Machine-learning estimates, not calculations

With ML-predicted r²SCAN+rVV10, we obtain for Pm-3m SrHg(100) on I4mm Pb2ZrTiO6(110) [perovskite (100)] (remark: this method failed a lab check: work of separation) a work of separation of 2.35 J/m².
With ML-predicted r²SCAN+rVV10, we obtain for rhombohedral KLaO₂ (0001) deposited on monoclinic PbTi₃O₇ (001) a work of separation of 0.6 J/m².
With ML-predicted r²SCAN+rVV10, we obtain for Ibam Ti6Ge5(010) on Cmcm Y3Ge4(001) a work of separation of 2.05 J/m².
Calculations on orthorhombic Ti₃B₄ (001) deposited on tetragonal TeO₂ (101) with ML-predicted r²SCAN+rVV10 (remark: this method failed a lab check: work of separation) yield a work of separation of 3.38 J/m².
With ML-predicted r²SCAN+rVV10, we obtain for hexagonal SrAg₅ (101̄0) deposited on α-Ga (001) a work of separation of 1.64 J/m².
Calculations on orthorhombic Pd₃S (110) deposited on orthorhombic GdScO₃ (001) with ML-predicted r²SCAN+rVV10 (remark: this method failed a lab check: work of separation) yield a work of separation of 1.67 J/m².
With ML-predicted r²SCAN+rVV10, we obtain for P-6m2 WC(10-10) on P-4m2 AlGaAs2(100) [zincblende (110)] (remark: this method failed a lab check: work of separation) a work of separation of 2 J/m².
Calculations on trigonal Tm₂O₂S (0001) deposited on trigonal Li₂CeN₂ (0001) with ML-predicted r²SCAN+rVV10 yield a work of separation of 1.43 J/m².
With ML-predicted r²SCAN+rVV10, we obtain for hexagonal Be (101̄1) deposited on orthorhombic Cr₃C₂ (001) a work of separation of 4.13 J/m².
Calculations on cubic PtAl (100) deposited on rhombohedral SrNiF₆ (101̄0) with ML-predicted r²SCAN+rVV10 (remark: this method failed a lab check: work of separation) yield a work of separation of 2.06 J/m².
With ML-predicted r²SCAN+rVV10, we obtain for hexagonal Ru (101̄0) deposited on orthorhombic K₂PtS₂ (011) (remark: this method failed a lab check: work of separation) a work of separation of 1.2 J/m².
Calculations on body-centered cubic Mo (110) deposited on tetragonal Cu₂ZnGeS₄ (001) with ML-predicted r²SCAN+rVV10 (remark: this method failed a lab check: work of separation) yield a work of separation of 2.23 J/m².
Calculations on orthorhombic AuSn₄ (110) deposited on trigonal SrMg₂Bi₂ (101̄1) with ML-predicted r²SCAN+rVV10 (remark: this method failed a lab check: work of separation) yield a work of separation of 0.6 J/m².
With ML-predicted r²SCAN+rVV10, we obtain for cubic YPd₃ (100) deposited on orthorhombic LaAsTe (001) (remark: this method failed a lab check: work of separation) a work of separation of 2.21 J/m².
Calculations on Li₂O (110) covered by Sr (111) with ML-predicted r²SCAN+rVV10 (remark: this method failed a lab check: a work of adhesion's change between two substrates) yield a work of separation of 0.55 J/m².
Calculations on rhombohedral ZrCl₂ (0001) deposited on hexagonal K₃Sb (101̄0) with ML-predicted r²SCAN+rVV10 yield a work of separation of 0.16 J/m².